Surrogate-model predictions

Calculations on chromium hopping between interstitial positions in 4H-SiC (q = +3) with ML-estimated HSE yield a migration barrier of 3.12 eV. With ML-estimated HSE, we obtain for the titanium-tantalum pair (Ti_Hf–Ta_Hf) in monoclinic HfO₂ (remark: shallow levels aren't counted) a double donor level (+1/+2) above E_v of 0.11 eV. With surrogate HSE, we obtain for the chlorine-silver pair (Cl_O–Ag_Al) in alpha-Al₂O₃ a binding energy of the complex (energy released on pairing) for (Ag_Al-Cl_O) (q = +1) from Ag_Al (q = 0) + Cl_O (q = +1) of 1.21 eV. Calculations on the fluorine-lanthanum pair (Fᵢ–La_Ga) in Ga1 N1 with ML-predicted HSE (remark: shallow levels aren't counted) yield a donor level (0/+1) below E_c of 2.64 eV. With estimated HSE, we obtain for the chlorine-gallium pair (Clᵢ–Ga_Si) in Si a binding energy of the complex (energy released on pairing) for neutral defects of 1.84 eV. With ML-estimated HSE, we obtain for the lutetium-carbon pair (Lu_Ga–C_O) in monoclinic Ga₂O₃ a binding energy of the complex (energy released on pairing) for neutral defects of -0.68 eV. Calculations on the tellurium-carbon pair (Te_O–C_O) in ordered Hf₀.₅Zr₀.₅O₂ (Pc, monoclinic) (an ordered alloy) with ML-HSE yield a binding energy of the complex (energy released on pairing) for neutral defects of 1.75 eV. With ML-estimated HSE, we obtain for the oxygen-magnesium pair (Oᵢ–Mg_Zr) in monoclinic ZrO₂ (remark: shallow levels aren't counted) a donor level (0/+1) above E_v of 1 eV.